Approximate values from a learned model for known or invented materials (not simulated directly)

compound  symmetry  theory  imaginary permittivity ε″ at 633 nm
Mn-Ni compound MnNi3  P63/mmc  ML-r²SCAN  25.3
Sn3Si4  Immm  ML-r²SCAN  21.7